Estimates, from a fitted model

For each compound: ML-estimated band gap energy [eV]; ML-estimated incompressibility [GPa]
Nb2SnTe4 (space group P21/c) = 0.17, 53
Cs2Dy9Ga5Te22 = 0.9, 32.1
Te2V0.1Ir1.9O9 = 1.6, 89
CuGa0.17In0.83S2 (space group I-42d) = 1.6, 70
Cl5LaRb2 = 6.7, 20.1
C2N2Se2Sr (space group R3c) = 4.0, 23.9
Ba4Bi3BrSe8 = 1.0, 36.9
As3ClO10Zn3 = 4.3, 74
K3Li4Ga7O14 = 5.1, 79
Sr3HPO5 = 5.8, 69
Bi2Se2.9S0.1 = 0.50, 39.6
AgAs0.6Sb0.4S2 = 1.9, 27.2
Ga0.71In0.29As0.6Sb0.4 = 0.61, 64
YAuTe2 = 1.0, 46.4
O2RbSb = 3.0, 26.0
Bi2La8S16SeZn2 = 2.0, 62
Pr3Si2Se8Cl = 2.2, 48.4
Mg2N3Ta = 2.4, 174
RbNa2P = 1.1, 23.0
Rb2Sn3(BiS5)2 = 1.7, 26.0
Br2Mn5O12Te4 (space group P21/c) = 3.2, 46.8
Eu2.25Sr0.75Sb4S9 = 1.3, 36.2
AsCrO4 (space group I41/amd) = 3.2, 109
Cl6InKRb2 = 4.5, 16.8